Estimates, from a fitted model

Right, the ML-estimated bulk modulus of CeC6 is 133 GPa.